A fitted model's guesses for materials that may not exist (not simulated directly):

We ran ML-r2SCAN meta-GGA on Zn4NiBa (space group Immm) and found that its lowest Drude plasma frequency is 2.70 eV. When SnZrK2S4 (space group P2/m) is calculated with ML-r²SCAN+rVV10, the lowest Drude plasma frequency is 0.16 eV. When Al3U6Ca5Ba3 (space group Cmmm) is calculated with ML-r2SCAN meta-GGA, the lowest Drude plasma frequency is 0.72 eV. When Ni2Sr5Sb (space group I4/mcm) is calculated with ML-r2SCAN meta-GGA, the lowest Drude plasma frequency is 1.46 eV. We ran ML-r2SCAN meta-GGA on Ir2ZnPt2RhHf3 (space group Amm2) and found that its lowest Drude plasma frequency is 2.32 eV. When Ga4PdRh5 (space group P4/mmm) is calculated with ML-r2SCAN meta-GGA, the lowest Drude plasma frequency is 2.58 eV. We ran ML-r2SCAN meta-GGA on Mo3UTh2N2O (space group P-3m1) and found that its lowest Drude plasma frequency is 1.77 eV. When V6CaSe8 (space group P-4) is calculated with ML-r2SCAN meta-GGA, the lowest Drude plasma frequency is 0.31 eV. When Ga5CrLa (space group P-6m2) is calculated with ML-r2SCAN meta-GGA, the lowest Drude plasma frequency is 2.84 eV. When Ni2Rh2Cu (space group I4/mmm) is calculated with ML-r2SCAN meta-GGA, the lowest Drude plasma frequency is 4.57 eV. We ran ML-r2SCAN meta-GGA on La3Ag4Sn2Ga2 (space group Immm) and found that its lowest Drude plasma frequency is 2.21 eV. When NiBi2 (space group I4/mmm) is calculated with ML-r2SCAN meta-GGA, the lowest Drude plasma frequency is 4.93 eV. We ran ML-r2SCAN meta-GGA on Pt5YSi (space group P4/mmm) and found that its lowest Drude plasma frequency is 3.94 eV. When AgSr3 (space group P4/mmm) is calculated with ML-r2SCAN meta-GGA, the lowest Drude plasma frequency is 3.43 eV. We ran ML-r2SCAN meta-GGA on Mg4Cu2TeAu8Se (space group Cmcm) and found that its lowest Drude plasma frequency is 3.31 eV. We ran ML-r2SCAN meta-GGA on Ni2Au3Ag6 (space group C2/m) and found that its lowest Drude plasma frequency is 5.10 eV. When Zn6Cu2Fe (space group P-3m1) is calculated with ML-r2SCAN meta-GGA, the lowest Drude plasma frequency is 5.07 eV. When Ga4Ir2NiSr (space group R-3m) is calculated with ML-r2SCAN meta-GGA, the lowest Drude plasma frequency is 1.86 eV. When Tm12MnNi2S12 (space group P21/m) is calculated with ML-r²SCAN+rVV10, the lowest Drude plasma frequency is 1.47 eV. When Sn3MgSc2 (space group Cmmm) is calculated with ML-r2SCAN meta-GGA, the lowest Drude plasma frequency is 3.78 eV. When Zn4Au5Sr2 (space group Fmmm) is calculated with ML-r2SCAN meta-GGA, the lowest Drude plasma frequency is 3.95 eV. When AlPtPdMg (space group R3m) is calculated with ML-r2SCAN meta-GGA, the lowest Drude plasma frequency is 6.51 eV. When Th4Dy5N (space group Immm) is calculated with ML-r2SCAN meta-GGA, the lowest Drude plasma frequency is 2.28 eV. We ran ML-r2SCAN meta-GGA on Rh3Mn2C5 (space group Imm2) and found that its lowest Drude plasma frequency is 1.60 eV.